Rough figures, taken from calculations and perturbed at random

According to approximate HSE, the hydrogen interstitial next to a nitrogen-for-oxygen substitution in o-hafnium oxide [Pca21] has a (−2/0) level relative to the valence band maximum of 4.28 eV.